crystal; space group; case; method; remark; VBM depth below vacuum [eV]
SrMnSn; P4/nmm; (101) surface, from the bulk band edges; ML-HSE06; -; 3.02
In2MoWO12; I41cd; (112) surface, from the bulk band edges; ML-HSE06; -; 8.10
Mg2Nb2O7; P-1; (01-1) surface, from the bulk band edges; ML-HSE06; -; 8.85
(111)-oriented TlMnF4 surface; No. 6; from the bulk band edges; ML-HSE06; -; 7.80
(11-20)-oriented La3MnSiS7 surface; No. 173; from the bulk band edges; ML-HSE06; -; 3.90
BaRuO4; P21/c; (001) surface, from the bulk band edges; ML-HSE06; -; 6.43
(0001)-oriented GaGeO3 surface; No. 148; from the bulk band edges; ML-r²SCAN; -; 6.35
(101)-oriented CuMg2InS4 surface; No. 121; from the bulk band edges; ML-r²SCAN; -; 5.46
CaAlCrO4; Imma; (110) surface, from the bulk band edges; ML-HSE06; -; 5.37
(21-34)-oriented Tm3AlO6 surface; No. 148; from the bulk band edges; ML-r²SCAN; 4f levels left out; 5.64
(010)-oriented Cd3Se2S surface; No. 9; from the bulk band edges; ML-HSE06; -; 6.40
Mg3GaN3; C2/m; (101) surface, from the bulk band edges; ML-HSE06; -; 4.48
K4Ac4B9S15; Cm; (110) surface, from the bulk band edges; ML-HSE06; -; 4.52
KCO2N5; Cc; (001) surface, from the bulk band edges; ML-r²SCAN; -; 6.19
AgSc2SbTe2; I-4m2; (001) surface, from the bulk band edges; ML-r2SCAN+rVV10; -; 4.87
(110)-oriented Cs2NiH6 surface; No. 225; from the bulk band edges; ML-HSE06; -; 6.07
(11-2)-oriented Ga4SeO5 surface; No. 12; from the bulk band edges; ML-r2SCAN+rVV10; -; 6.55
(100)-oriented BaAgTeF surface; No. 129; from the bulk band edges; ML-r²SCAN; -; 3.88
(310)-oriented Nb2PSe10 surface; No. 18; from the bulk band edges; ML-HSE06; -; 5.74
(010)-oriented Gd2ZnO4 surface; No. 64; from the bulk band edges; ML-HSE06; -; 5.99
EuBi2O4Br; P4/mmm; (114) surface, from the bulk band edges; ML-HSE06; -; 6.40
Zr3N4; C2/m; (001) surface, from the bulk band edges; ML-r²SCAN; -; 5.43
(001)-oriented Ca2CoMoO6 surface; No. 14; from the bulk band edges; ML-HSE06; -; 4.66
InCoO3; R-3c; (10-11) surface, from the bulk band edges; ML-HSE06; -; 6.87